Formula & Symmetry & Method & Remark & Result \\
\hline
tetragonal Mo5Zn2GaB2 & P4/mbm & ML-r²SCAN & - & estimated bandgap 0.00 eV \\
1L MoS2/HfN(100) interface & - & ML-r²SCAN+rVV10 with HSE06 band edges & this method failed a lab check & n-type Schottky barrier 0.32 eV \\